ML-r2SCAN predicts that a-Sc2O3-Al2O3-SiO2 (molar ratio 42.2:30.2:27.6) (remark: a learned potential made the glass) has a formation energy of -3.35 eV/atom. ML-r2SCAN predicts that a (331)-oriented surface of Ta2Zn6In3O (space group Fm-3m) has a work function of 4.29 eV.